Surrogate-model predictions

Task: estimate the estimated r2SCAN+rVV10 result for bcc Ta(110) on top of trigonal CaZn2P2(10-11) (remark: this method failed a lab check: work of separation).
Answer: separation work 2.1 J/m²

Task: estimate the estimated r2SCAN+rVV10 result for WC-type ZrTe(10-11) on top of rhombohedral NdAlO3(10-14) (remark: this method failed a lab check: work of separation).
Answer: separation work 1.7 J/m²

Q: What does estimated r2SCAN+rVV10 give for rhombohedral AlF3(01-12) on top of trigonal SiO2(10-11)?
A: The separation work is 1.4 J/m².

Task: estimate the estimated r2SCAN+rVV10 result for orthorhombic LaRh(010) on top of tetragonal La2O2Te(102) (remark: this method failed a lab check: work of separation).
Answer: separation work 0.9 J/m²

Q: What does estimated r2SCAN+rVV10 give for P63/mmc VP(10-10) on 6H SiC(10-10) (remark: this method failed a lab check: work of separation)?
A: The separation work is 2.3 J/m².

Q: What does estimated r2SCAN+rVV10 give for P4/mmm PdHg(111) on P4/nmm SnO(001) (remark: this method failed a lab check: work of separation)?
A: The separation work is 1.3 J/m².

Q: What does estimated r2SCAN+rVV10 give for Cmcm TaB(111) on R-3c Ti2O3(11-20)?
A: The separation work is 2.6 J/m².

Task: estimate the estimated r2SCAN+rVV10 result for cubic ScAs(100) on top of cubic C(100) (remark: this method failed a lab check: work of separation).
Answer: separation work 2.9 J/m²

Task: estimate the estimated r2SCAN+rVV10 result for Pm-3m NbIr3(111) on P-62m Pd2Si(11-21).
Answer: separation work 4.2 J/m²

Task: estimate the estimated r2SCAN+rVV10 result for cubic CoSi2(111) on top of hexagonal K3P(10-10) (remark: this method failed a lab check: work of separation).
Answer: separation work 0.8 J/m²

Q: What does estimated r2SCAN+rVV10 give for cubic Ir3Ge7(110) on top of rhombohedral KTbS2(10-14) (remark: this method failed a lab check: work of separation)?
A: The separation work is 0.9 J/m².

Task: estimate the estimated r2SCAN+rVV10 result for hcp Er(0001) on top of Td-WTe2(001).
Answer: separation work 1.9 J/m²

Task: estimate the estimated r2SCAN+rVV10 result for C2/m NbSb2(20-1) on Fd-3m ZrW2(100).
Answer: separation work 3.2 J/m²

Task: estimate the estimated r2SCAN+rVV10 result for hexagonal ZrNi3(0001) on top of orthorhombic InS(010) (remark: this method failed a lab check: work of separation).
Answer: separation work 2.5 J/m²

Q: What does estimated r2SCAN+rVV10 give for P21/m PbTi3O7(001) on R-3m Ba2NF(0001)?
A: The separation work is 1.3 J/m².

Q: What does estimated r2SCAN+rVV10 give for Rh(001) on VN(110) (rock salt structure) (remark: this method has passed no lab check, and failed one on pairs that react)?
A: The ideal work of separation (W_sep) is 4.1 J/m².

Q: What does estimated r2SCAN+rVV10 give for C2/c SrAl4O7(001) on Pm-3m RbCaF3(110)?
A: The separation work is 2 J/m².

Q: What does estimated r2SCAN+rVV10 give for tetragonal Zr2Ni(211) on top of hexagonal Ti(0001)?
A: The separation work is 4 J/m².

Q: What does estimated r2SCAN+rVV10 give for cubic Mo3Ge(110) on top of C15 NdPt2(110)?
A: The separation work is 4.1 J/m².

Task: estimate the estimated r2SCAN+rVV10 result for Ni(001) bonded to MgB-terminated MgB2(10−14) (aluminium diboride type) (remark: this method has passed no lab check, and failed one on pairs that react).
Answer: ideal work of separation (W_sep) 3.7 J/m²

Task: estimate the estimated r2SCAN+rVV10 result for orthorhombic NiSi(111) on top of bcc Cr(100).
Answer: separation work 3.8 J/m²

Q: What does estimated r2SCAN+rVV10 give for Sb(0001) bonded to Li2O(111) (antifluorite type) (remark: this method failed a lab check: a work of adhesion's change between two substrates)?
A: The ideal work of separation (W_sep) is 0.3 J/m².

Q: What does estimated r2SCAN+rVV10 give for Fd-3m LaNi2(111) on P-3m1 MgBr2(0001) (remark: this method failed a lab check: work of separation)?
A: The separation work is 0.4 J/m².

Task: estimate the estimated r2SCAN+rVV10 result for orthorhombic V2B3(010) on top of pyrite-type PdAs2(110).
Answer: separation work 3.4 J/m²

Q: What does estimated r2SCAN+rVV10 give for CsCl-type ThTe(111) on top of cubic ZnS(110) (remark: this method failed a lab check: work of separation)?
A: The separation work is 1.5 J/m².

Q: What does estimated r2SCAN+rVV10 give for Y(0001) bonded to IrO2(110) (rutile type) (remark: this method has passed no lab check, and failed one on pairs that react)?
A: The ideal work of separation (W_sep) is 5.9 J/m².

Q: What does estimated r2SCAN+rVV10 give for tetragonal Nb5Se4(100) on top of cubic ZrRu(110)?
A: The separation work is 1.7 J/m².

Q: What does estimated r2SCAN+rVV10 give for rutile RuO2(100) on top of orthorhombic SrSn(111)?
A: The separation work is 2.1 J/m².

Q: What does estimated r2SCAN+rVV10 give for Cu(001) bonded to TiO2(001) (anatase structure) (remark: this method failed a lab check: a work of adhesion's change between two substrates)?
A: The ideal work of separation (W_sep) is 1.1 J/m².

Task: estimate the estimated r2SCAN+rVV10 result for orthorhombic AuSn4(010) on top of hexagonal CrSi2(10-10) (remark: this method failed a lab check: work of separation).
Answer: separation work 2.2 J/m²

Q: What does estimated r2SCAN+rVV10 give for fcc Ag(100) on top of tetragonal Zr2Si(001)?
A: The separation work is 3 J/m².

Q: What does estimated r2SCAN+rVV10 give for hexagonal Tc(0001) on top of monoclinic Pt6Si5(001)?
A: The separation work is 4.2 J/m².